Machine-learning estimates for known or invented materials

We ran ML-r2SCAN on InZn$_{3}$AlTe$_{3}$Se$_{3}$ in R3 and found that its density of states effective mass of holes is 1.4 m_0.

We ran ML-r2SCAN+rVV10 on cesium lead neptunium chloride (CsPb$_{2}$NpCl$_{8}$) in P2/m and found that its density of states effective mass of holes is 11 m_0.

When C$_{4}$H$_{10}$Cl$_{4}$PdS$_{2}$ in P2$_{1}$ is calculated with ML-r2SCAN+rVV10, the density of states effective mass of holes is 8 m_0.

We ran ML-r2SCAN on Sc$_{2}$GeO$_{7}$C in P$\bar{1}$ and found that its density of states effective mass of holes is 8 m_0.

We ran ML-r2SCAN on KAg$_{3}$CdC$_{6}$N$_{6}$ in P312 and found that its density of states effective mass of holes is 4 m_0.

We ran ML-r2SCAN on dysprosium cobalt gallium oxide (Dy$_{3}$CoGaO$_{7}$) in P6$_{3}$ and found that its density of states effective mass of holes is 9 m_0.

When rubidium lutetium tungsten oxide (RbLuW$_{2}$O$_{8}$) in P$\bar{3}$m1 is calculated with ML-r2SCAN, the density of states effective mass of holes is 12 m_0.

We ran ML-r2SCAN on CeYO2S in I4mm and found that its density of states effective mass of holes is 17 m_0.

When ordered K₀.₂Rb₀.₈H in Immm, No. 71 is calculated with ML-r2SCAN+rVV10, the density of states effective mass of holes is 2.4 m_0.

We ran ML-r2SCAN on rubidium magnesium fluoride (Rb$_{6}$MgF$_{8}$) in Fm$\bar{3}$m and found that its density of states effective mass of holes is 27 m_0.

When barium lead tungsten oxide (BaPbW$_{2}$O$_{8}$) in Pban is calculated with ML-r2SCAN+rVV10, the density of states effective mass of holes is 4 m_0.

When CaLiScTe₃ in Cmcm is calculated with ML-r2SCAN+rVV10, the density of states effective mass of holes is 0.6 m_0.